None of the values below was calculated or measured; each is a machine-learned estimate of what the named method would yield. Some random noise has been added.

For reference, the surrogate r2SCAN+rVV10 interfacial work of separation for the Cu(111)/Sc-ended aluminium diboride-type ScB2(0001) junction incorporating 0.57 ML of F (remark: this method has passed no lab check, and failed one on pairs that react) is 0.5 J/m2.
Based on surrogate HSE06, the pairing energy (isolated neutral defects minus neutral pair, positive if bound) for As on the S sublattice paired with a single Ca atom replacing Zn at nearest-neighbour distance in zinc-blende ZnS is estimated at about 0.1 eV.
Method: surrogate r2SCAN; property: bulk-to-interface transfer energy (dopant energy at the best interface site minus that in the semiconductor); structure: a single Sb atom replacing Si at the VGe2/Si(001) interface (remark: an idealized interface); value: about -1.1 eV.
Surrogate HSE06 predicts the defect-pair binding energy (all species neutral, positive for attraction) for the Te_O substitutional defect paired with Al occupying one Ga site at nearest-neighbour distance in Ga2O3 to be about 0.8 eV.
At the surrogate r2SCAN level, the best-site segregation energy for N substituting for Si at the boundary between Si(001) and a film of Y2Au (relaxed from COD 2018284) (remark: an idealized interface) is -3.83 eV.
The surrogate r2SCAN value of the interface segregation energy (lowest-energy interface site minus semiconductor bulk site) for Ga on a host lattice site where Pd5B2 meets Ge(001) (remark: an idealized interface) is about -0.5 eV.
The predicted interfacial work of separation (both surfaces relaxed, impurity retained by the one that binds it more strongly) for a film of TiN(001) on SiO2(0001) (quartz structure) with N impurities at 1.1e15 cm⁻² at the interface (remark: this method failed a lab check: a work of adhesion's change between two substrates), using surrogate r2SCAN+rVV10, is 0.2 J/m2.
If surrogate HSE06 is used for La substituting for Ge in the first coordination shell of Cu at an interstitial site in Ge (Fd-3m), the resulting neutral-state binding energy is 2.0 eV.
Evaluating the segregation energy (energy change on moving the dopant from inside the semiconductor to its most stable interface site) for one S atom in an interstitial position at an interface site in the PtSi/Ge(110) stack (remark: an idealized interface) with surrogate r2SCAN gives about -1.0 eV.
For the complex binding energy (sum of the two neutral formation energies minus that of the neutral pair) for a pair of adjacent defects in Ge comprising an extra O atom between lattice sites and the Al_i defect, the surrogate HSE06 value is 1.83 eV.
The short answer is that the surrogate r2SCAN bulk-to-interface segregation energy for an interface between NiGe (MnP type) and SiGe(110) containing S on a host lattice site (remark: an idealized interface) is -2.4 eV.
Result for the 1NN complex of an extra Cu atom between lattice sites with Sb on the La sublattice in LaAlO3 (R-3c), surrogate HSE06 level, binding energy (energy released when two neutral defects form a neutral pair): 2.2 eV.
Note that the surrogate r2SCAN+rVV10 relaxed separation work for an overlayer of TiAl(101) on ZrO2(210) (polar orthorhombic hafnia structure) with 9.5 atoms of S per square nanometre at the buried interface (remark: this method failed a lab check: a work of adhesion's change between two substrates) is 0.9 J/m2.
According to surrogate HSE06, the neutral-state binding energy for the 1NN complex of F substituting for O with the P_O substitutional defect in polar orthorhombic HfO2 equals about 3.31 eV.
Within surrogate r2SCAN+rVV10, the relaxed work of separation (cost per unit area of detaching the film, with the impurity on the more favourable face) for Ta2C(01-12) (anti-CdI2 structure) coated with Os(0001), with 0.43 ML of Mn at the boundary (remark: this method has passed no lab check, and failed one on pairs that react) comes to 4.7 J/m2.
The relaxed film-substrate work of separation for the AgMg(110)/IrO2(100) (rutile structure) junction incorporating 0.17 ML of P (remark: this method has passed no lab check, and failed one on pairs that react), according to surrogate r2SCAN+rVV10, is 3.5 J/m².
